{"formula": "Fe4BP2N", "sg": "P-3m1, No. 164", "xc": "ML-r2SCAN meta-GGA", "V/N [Å3/atom]": 10.5}